Machine-learning estimates, not calculations

P63/mmc V2AlC(0001) on I41/a SrAu2O4(110) by ML-estimated r2SCAN+rVV10 (remark: this method failed a lab check: work of separation) -> separation work 5.9 J m⁻²
orthorhombic W2C(010) deposited on cubic MgAu(111) by ML-estimated r2SCAN+rVV10 -> separation work 3 J m⁻²
cubic PdCu3(110) deposited on orthorhombic Bi2GeO5(100) by ML-estimated r2SCAN+rVV10 (remark: this method failed a lab check: work of separation) -> separation work 1.4 J m⁻²
Pnnm PtGe2(110) on R-3m RbTmS2(10-14) by ML-estimated r2SCAN+rVV10 (remark: this method failed a lab check: work of separation) -> separation work 0.8 J m⁻²
cubic Ca(110) deposited on cubic ZrRu(110) by ML-estimated r2SCAN+rVV10 -> separation work 2 J m⁻²
cubic CuBr(110) deposited on orthorhombic Ge2ON2(110) by ML-estimated r2SCAN+rVV10 -> separation work 0.8 J m⁻²
monoclinic NdPO4(010) deposited on rhombohedral YOF(0001) by ML-estimated r2SCAN+rVV10 -> separation work 0.6 J m⁻²
cubic Mo3Ga(110) deposited on cubic ScPt(110) by ML-estimated r2SCAN+rVV10 -> separation work 3.3 J m⁻²
tetragonal SrO2(001) deposited on tetragonal CaHI(001) by ML-estimated r2SCAN+rVV10 -> separation work 0.2 J m⁻²
hexagonal SrCuAs(11-20) deposited on cubic SrCl2(111) by ML-estimated r2SCAN+rVV10 -> separation work 0.4 J m⁻²
tetragonal PdHg(101) deposited on cubic SnTe(110) by ML-estimated r2SCAN+rVV10 (remark: this method failed a lab check: work of separation) -> separation work 1 J m⁻²
P21/m TaSe3(001) on Pm-3m Ni3Ge(110) by ML-estimated r2SCAN+rVV10 -> separation work 2.5 J m⁻²
cubic GdSb(100) deposited on rhombohedral PtCoO2(0001) by ML-estimated r2SCAN+rVV10 -> separation work 3.7 J m⁻²
tetragonal Gd2BiO2(001) deposited on monoclinic CoGe(100) by ML-estimated r2SCAN+rVV10 -> separation work 2.6 J m⁻²
Cmc21 MoP2(010) on Fm-3m CdF2(111) by ML-estimated r2SCAN+rVV10 (remark: this method failed a lab check: work of separation) -> separation work 0.9 J m⁻²
R-3m Pt3Te4(0001) on R3m GeTe(11-20) by ML-estimated r2SCAN+rVV10 (remark: this method failed a lab check: work of separation) -> separation work 0.4 J m⁻²
rhombohedral B6O(01-12) deposited on orthorhombic SrCaSn(001) by ML-estimated r2SCAN+rVV10 -> separation work 1.7 J m⁻²
cubic ZnGa2O4(111) deposited on orthorhombic InVO4(010) by ML-estimated r2SCAN+rVV10 -> separation work 1.2 J m⁻²
P41212 SiO2(001) on F-43m BAs(100) by ML-estimated r2SCAN+rVV10 -> separation work 2.3 J m⁻²
hexagonal NbN(10-10) deposited on cubic CsH(100) by ML-estimated r2SCAN+rVV10 (remark: this method failed a lab check: work of separation) -> separation work 0.5 J m⁻²
cubic YSe(100) deposited on rhombohedral Ba2NF(0001) by ML-estimated r2SCAN+rVV10 (remark: this method failed a lab check: work of separation) -> separation work 1 J m⁻²
hexagonal Tm(0001) deposited on orthorhombic YSi(010) by ML-estimated r2SCAN+rVV10 -> separation work 2 J m⁻²
orthorhombic Rb2P3(111) deposited on rhombohedral GeTe(11-20) by ML-estimated r2SCAN+rVV10 -> separation work 0.5 J m⁻²
I4/mmm Bi2O2Se(112) on P63/mmc MnTe(10-10) by ML-estimated r2SCAN+rVV10 -> separation work 0.5 J m⁻²
hexagonal ZnS(0001)A deposited on trigonal CaI2(0001) by ML-estimated r2SCAN+rVV10 -> separation work 0.2 J m⁻²
hexagonal WN(10-10) deposited on cubic PbF2(110) by ML-estimated r2SCAN+rVV10 (remark: this method failed a lab check: work of separation) -> separation work 0.5 J m⁻²
tetragonal CoPt(100) deposited on orthorhombic Ru2Si(100) by ML-estimated r2SCAN+rVV10 -> separation work 5 J m⁻²
orthorhombic Cu3Al(100) deposited on tetragonal VNi3(112) by ML-estimated r2SCAN+rVV10 -> separation work 4.5 J m⁻²
RuAl(110) on MoN(0001) (δ-MoN structure) by ML-estimated r2SCAN+rVV10 (remark: this method has passed no lab check, and failed one on pairs that react) -> ideal work of separation (W_sep) 3.5 J m⁻²
rhombohedral LaCuO3(11-20) deposited on hexagonal YSi2(10-10) by ML-estimated r2SCAN+rVV10 -> separation work 3.2 J m⁻²
P63/mmc Ta2GaC(0001) on P2/c YTaO4(010) by ML-estimated r2SCAN+rVV10 (remark: this method failed a lab check: work of separation) -> separation work 1.6 J m⁻²
hexagonal ZrNi3(10-10) deposited on cubic Na(110) by ML-estimated r2SCAN+rVV10 -> separation work 1.5 J m⁻²